Machine-learning estimates, not calculations

| Crystal | Method | Separation work [J/m^2] |
|---|---|---|
| trigonal CaZn2P2(0001)/cubic BAs(111)B interface | ML-r2SCAN+rVV10 | 1.74 |